Approximate values from a learned model (not first-principles results)

compound	space group	system	theory	remark	result
Hf2O7Zn3	#1	-	ML-DFT (r2SCAN)	-	mh* 3.10 m₀
Al(111) on LiYF4(112) (scheelite structure)	-	-	ML-r2SCAN+rVV10	this method failed a lab check	work of separation 0.35 J/m²
R-3m BaGeF6(11-20) on F-43m AlP(100)	-	-	ML-r2SCAN+rVV10	this method failed a lab check	work of separation 0.63 J/m²
amorphous Ge63Th37 oxide	-	-	ML-DFT (r2SCAN)	a learned potential made the glass	static dielectric constant ε0 11.5
NiRu3	#59	-	ML-DFT (r2SCAN)	-	incompressibility 306 GPa
Au3MgPd12	#123	-	ML-DFT (r2SCAN)	-	electron-phonon resistivity at 300 K 11.0 uOhm cm
YNi2(100) [Fd-3m] on top of La2O3(110) [Ia-3]	-	-	ML-r2SCAN+rVV10 with HSE06 band edges	this method failed a lab check	n-type Schottky barrier 0.86 eV
InAsSb (6.25% Sb)/CdSe (substrate: InAs(110))	-	-	ML-HSE06 + spin-orbit coupling	this method failed a lab check	ΔEc (CdSe relative to InAs0.9375Sb0.0625) 0.29 eV
amorphous Zr0.6Lu0.4O1.8 on GaSb	-	-	ML-r2SCAN with hybrid band edges	a learned potential made the glass; this method failed a lab check	conduction band discontinuity (Zr0.6Lu0.4O1.8 relative to GaSb) 2.07 eV
B24CMg2	#118	N incorporated on the C sublattice	ML-hybrid DFT (HSE06)	further charges may be stable	(1+/0) charge transition level above the VBM 3.18 eV
K2PtTe3O12	R-3m	-	ML-DFT (r2SCAN)	-	average electron effective mass 0.72 m₀
HfMo2 on AlP(001)	-	-	ML-r2SCAN with HSE06 band edges	this method failed a lab check	n-type Schottky barrier 0.50 eV
Mg deposited on AlN(0001)	-	-	ML-DFT (r2SCAN)	-	interface energy E_int 1.35 J/m²
Pt(001) on PtSi(111) (MnP structure)	-	-	ML-r2SCAN+rVV10	this method failed a lab check	work of separation 3.97 J/m²
Cu2HgSiTe3S	Cm	-	ML-DFT (r2SCAN)	-	ε_elec from r2SCAN 12.3
amorphous Si71Zr29 oxide	-	-	ML-r2SCAN+rVV10	a learned potential made the glass	mass density 3.01 g/cc